Estimated by a model fitted to DFT

{"compound": "fluorite CeO2", "system": "one Sc atom in place of a host Ce atom adjacent to Ni on the Ce sublattice", "method": "ML-estimated HSE06", "remark": "shallow levels aren't counted", "0/-1 thermodynamic level (from VBM) [eV]": 1.09}
{"compound": "diamond cubic elemental silicon", "system": "Se at a substitutional site next to a vanadium interstitial", "method": "estimated HSE06", "binding energy (positive if they attract) (Se_Si(0) + vanadium_i(+1) → Se_Si–vanadium_i(+1)) [eV]": 1.23}
{"compound": "crystalline InGaZnO4, with Ga and Zn ordered in rows", "system": "S substituting for O next to Sn substituting for In", "method": "ML-estimated HSE06", "binding energy of the pair in charge state +3 [eV]": -0.92}
{"compound": "wurtzite GaN", "space_group": "P63mc", "system": "Al in place of one Ga atom paired with Ni substituting for Ga", "method": "surrogate HSE06", "neutral-state association energy [eV]": -0.02}
{"compound": "m-HfO2", "system": "1NN complex of F at a site normally held by O with interstitial Na", "method": "surrogate HSE06", "remark": "shallow levels aren't counted", "transition level above valence band (-1/-2) [eV]": 5.63}
{"compound": "bixbyite In2O3", "system": "Se_O-V_O complex", "method": "ML-HSE06", "equilibrium binding energy at the conduction band's bottom [eV]": 0.52}
{"compound": "rhombohedral YOF", "system": "mobile interstitial S carrying total charge 0", "method": "ML-predicted HSE06", "rate-limiting migration barrier [eV]": 1.41}
{"compound": "zinc-blende BAs", "system": "nearest-neighbor pair of N replacing an As atom and a Be atom occupying a B site", "method": "estimated HSE06", "binding energy of the neutral pair [eV]": 0.97}
{"compound": "periclase (MgO)", "system": "Ag_Mg-V_O complex", "method": "surrogate HSE06", "pair binding energy (Ag_Mg(0) + v_O(+2) → Ag_Mg–v_O(+2)) [eV]": 0.59}
{"compound": "SiC", "space_group": "P63mc", "system": "La_Si–V_Si complex in the +1 charge state, 4H", "method": "estimated r2SCAN", "long-range migration barrier [eV]": 5.81}
{"compound": "diamond (C)", "system": "substitutional vanadium dopant adjacent to a monovacancy", "method": "ML-HSE06 hybrid DFT", "pairing energy (positive = bound) for vanadium_C^• + V_C′ -> (vanadium_C-V_C)^× [eV]": 8.23}
{"compound": "alpha-Al2O3", "space_group": "R-3c", "system": "P substituting for O with a single Hf atom replacing Al as its nearest neighbour", "method": "ML-HSE06", "remark": "shallow levels aren't counted", "+1/0 thermodynamic level below the CBM [eV]": 5.09}
{"compound": "quartz (SiO2)", "space_group": "P3221", "system": "complex of Mg on the Si sublattice and Fe on the Si sublattice at nearest-neighbour separation", "method": "ML-HSE06", "binding energy of the complex formed via Fe_Si(-1) + Mg_Si(-1) → Fe_Si–Mg_Si(-2) [eV]": 0.13}
{"compound": "LiTaO3", "space_group": "R3c", "system": "interstitial Si atoms in charge state +4, rhombohedral", "method": "ML-estimated HSE06", "migration energy [eV]": 2.62}
{"compound": "zinc-blende ZnSe", "system": "P_i, q = -1", "method": "ML-r2SCAN", "rate-limiting migration barrier [eV]": 0.81}
{"compound": "monoclinic ZrO2", "system": "complex of La replacing a Zr atom and a Na atom occupying a Zr site", "method": "ML-predicted HSE06", "binding energy (positive if they attract) (La_Zr(-1) + Na_Zr(-3) → La_Zr–Na_Zr(-4)) [eV]": -0.33}
{"compound": "hexagonal La2O3", "system": "Co_i [+2]", "method": "surrogate r2SCAN", "migration barrier [eV]": 1}
{"compound": "SrTiO3", "space_group": "I4/mcm", "system": "interstitially diffusing Te in charge state +2, tetragonal", "method": "estimated HSE06", "kinetic barrier to long-range diffusion [eV]": 1.28}
{"compound": "litharge-type SnO", "system": "S_i in charge state -2", "method": "ML-HSE06", "migration barrier [eV]": 0.59}
{"compound": "zinc-blende GaAs", "system": "vacancy on the arsenic site beside scandium substituting for gallium", "method": "ML-predicted HSE06", "neutral-state association energy [eV]": 0.71}
{"compound": "HfSiO4", "space_group": "I41/amd", "system": "one Br atom in place of a host O atom immediately neighbouring Ba at a site normally held by Si", "method": "ML-estimated HSE06", "energy lowering upon pairing, Ba_Si(-2) + Br_O(-1) → Ba_Si–Br_O(-3) [eV]": 0.3}
{"compound": "HfZrO4", "space_group": "Pc", "system": "Be at a site normally held by Hf and an interstitial Be atom on neighbouring sites, an ordered alloy", "method": "surrogate HSE06", "complex binding energy with E_F at the host's own trapped hole's level [eV]": 0.86}
{"compound": "wurtzite AlN", "system": "nearest-neighbour configuration of Y on the Al sublattice and the Sn_Al substitutional defect", "method": "surrogate HSE06", "association energy for Sn_Al(-1) + Y_Al(0) → Sn_Al–Y_Al(-1) [eV]": 0.29}
{"compound": "β-Ga2O3", "system": "W on the Ga sublattice with In substituting for Ga as its nearest neighbour", "method": "ML-predicted HSE06", "remark": "shallow levels aren't counted", "+1/0 ionization level above the VBM [eV]": 3.54}
{"compound": "W", "space_group": "Im-3m", "system": "Na_W–V_W pair, bcc", "method": "ML-estimated r2SCAN", "kinetic barrier to long-range diffusion [eV]": 2.03}
{"compound": "anatase (TiO2)", "system": "first-neighbour pair formed by the C_O substitutional defect and one Nb atom in place of a host Ti atom", "method": "ML-HSE06", "binding energy (Fermi level at mid-gap) [eV]": -0.47}
{"compound": "Si3N4", "space_group": "P63/m", "system": "Te on interstitial sites in the 0 charge state, β-phase", "method": "estimated r2SCAN", "diffusion barrier [eV]": 0.22}
{"compound": "diamond-cubic Ge", "system": "As on Ge's site next to interstitial N", "method": "ML-estimated HSE06", "remark": "shallow levels aren't counted", "transition level for +1/0 relative to the VBM [eV]": 0.07}
{"compound": "Nb", "system": "Nb-site B with an adjacent Nb vacancy, bcc", "method": "estimated r2SCAN", "migration barrier [eV]": 1.11}
{"compound": "zinc-blende AlAs", "system": "Si_Al-Ti_Al pair", "method": "surrogate HSE06", "remark": "shallow levels aren't counted", "+2/+1 ionization level above the VBM [eV]": 0.66}
{"compound": "wurtzite BeO", "system": "S on O's site next to a vacancy of O", "method": "surrogate HSE06", "binding energy (positive if they attract) (S_O(0) + v_O(+2) → S_O–v_O(+2)) [eV]": 0.75}
{"compound": "2H-WS2", "space_group": "P63/mmc", "system": "Ta on the W site next to a Zn_W substitution", "method": "surrogate HSE06", "binding energy (positive if they attract) (Fermi level at the valence band's top) [eV]": 0.34}